# Approximate values from a learned model for known or invented materials

ML-HSE06 hybrid DFT gives Ga₈WN₃Cl₁₅O₁₂ in Pbcn a predicted bandgap energy of 3.08 eV. ML-HSE06 hybrid DFT predicts that Na22H10S4 in P-1 has a predicted bandgap energy of 1.58 eV. ML-HSE06 hybrid DFT predicts that GaRuSbO₆ in P4₂nm has a predicted bandgap energy of 2.37 eV. ML-HSE06 hybrid DFT predicts that C₂₆H₁₄F₄I₂N₆ in P1̄ has a predicted bandgap energy of 2.64 eV. ML-HSE06 hybrid DFT predicts that Tl₂O₃Cl₃ in C2 has a predicted bandgap energy of 2.05 eV. ML-HSE06 hybrid DFT gives YCo30VO32 in P4/mmm a predicted bandgap energy of 2.24 eV. ML-HSE06 hybrid DFT predicts that Zr₃Si₂Ag₂H₂S₉ in Imma has a predicted bandgap energy of 0.88 eV. ML-HSE06 hybrid DFT predicts that CuCoTiSe₄ in Imma has a predicted bandgap energy of 0.00 eV. ML-HSE06 hybrid DFT predicts that Ga8GeSi7O28 in P1 has a predicted bandgap energy of 5.65 eV. ML-HSE06 hybrid DFT gives NbV₂Ga₃H₆O₁₅ in P1̄ a predicted bandgap energy of 4.82 eV. ML-HSE06 hybrid DFT gives samarium oxycarbonate in C2/c (remark: 4f levels left out) a predicted bandgap energy of 5.98 eV. ML-HSE06 hybrid DFT gives LiAg3Hg2Br8 in R-3m a predicted bandgap energy of 1.92 eV. ML-HSE06 hybrid DFT gives RaZnTiS₄ in P4/nbm a predicted bandgap energy of 2.95 eV. ML-HSE06 hybrid DFT gives K₃RbTaGaCl₁₀ in P1̄ a predicted bandgap energy of 1.97 eV. ML-HSE06 hybrid DFT predicts that Li6Am2VCoAs5 in P4mm has a predicted bandgap energy of 0.00 eV. ML-HSE06 hybrid DFT predicts that Cs₄B₉P₉ in I4/mcm has a predicted bandgap energy of 1.80 eV. ML-HSE06 with spin-orbit coupling predicts that Cs9Sr6Ca3Ag2Pd2Br33 in P-3c1 has a predicted bandgap energy of 2.19 eV. an ML model of an optimally tuned hybrid with spin-orbit coupling predicts that BaSiS3 in Pnma has a predicted bandgap energy of 4.41 eV. ML-HSE06 hybrid DFT gives CsYH₂Cl₈ in P1̄ a predicted bandgap energy of 5.13 eV. ML-HSE06 hybrid DFT gives Bi10SiCl6 in Pm a predicted bandgap energy of 0.65 eV. ML-GW (G0W0 from r2SCAN) predicts that Rb₂Ge₂Se₅ in C2/c has a predicted bandgap energy of 3.34 eV. ML-HSE06 hybrid DFT predicts that Cs₂₀KGaGe₈Te₈ in Pm has a predicted bandgap energy of 1.85 eV. ML-DD-r2SCANH with spin-orbit coupling predicts that Na₅Au₃Hf₄O₁₂ in C2/m has a predicted bandgap energy of 4.16 eV. ML-GW (G0W0 from r2SCAN) gives Si2SeO3 in Cm a predicted bandgap energy of 6.94 eV.